Properties predicted by machine learning for real and hypothetical materials.

MnKBr3 (Pnma, No. 62) by ML-r2SCAN+U+rVV10 and PBEsol+U → static k value 8.0
IrSbSe (Pca21, No. 29) by ML-r2SCAN+rVV10 → static k value 20.4
CuSbN2F6 (Pnma, No. 62) by ML-r2SCAN meta-GGA → static k value 4.61
NaGa5Ti2O12 (Pbam, No. 55) by ML-r2SCANh → static k value 23.2
Ba3MgRhO6 (R-3c, No. 167) by ML-r2SCAN and HSE06 → static k value 14.6
Co(MnO)2(PO4)2·4H2O (P-1) by ML-r2SCAN+U and HSE06 → static k value 7.2
NaCu2Sn2SbP10 (Pna21) by ML-r2SCAN meta-GGA → static k value 16.0
Ba2Li2Zr3SiO11 (C2/m, No. 12) by ML-r2SCAN meta-GGA → static k value 18.7
LaTa3O6 (P63/mcm, No. 193) by ML-HSE06 hybrid DFT → static k value 12.8
Na3VOTe3 (Cmc21) by ML-r2SCAN meta-GGA → static k value 9.7
Ca9Mn2Ga4N12 (P21/c, No. 14) by ML-r2SCAN meta-GGA → static k value 18.5
KBaScMoO6 (P-1, No. 2) by ML-r2SCAN meta-GGA → static k value 49.4
Bi2VS4 (R-3m) by ML-r2SCAN+rVV10, with PBEsol+U's ε∞ → static k value 47.0
MnO(OCa) (Pnma) by ML-r2SCAN+U and HSE06 → static k value 15.5
FePO4 (P21/c) by ML-r2SCAN+rVV10, with HSE06's ε∞ → static k value 7.6
CaSm2O4 (Pnma, No. 62) by ML-r2SCAN meta-GGA → static k value 27.0
Sr3CaNb2O9 (P21/c, No. 14) by ML-r2SCAN meta-GGA → static k value 35.1
MgCdBiSb3 (P1, No. 1) by ML-r2SCAN meta-GGA → static k value 22.0
Ba4Sn3S10 (I4/mmm) by ML-r2SCAN and r2SCAN+rVV10 → static k value 23.9
La2Al2Te3Au3O18 (Pm, No. 6) by ML-HSE06 hybrid DFT → static k value 14.0
Ba4GaSbO8 (Cmmm, No. 65) by ML-r2SCAN meta-GGA → static k value 18.0
Mg2Ti3O8 (P4332) by ML-r2SCAN meta-GGA → static k value 20.2
Cu3Ni(OH)6Cl2 (R-3m) by ML-r2SCAN+U and HSE06 → static k value 6.6
InSbSe3 (Cmc21, No. 36) by ML-r2SCAN and r2SCAN+rVV10 → static k value 29.8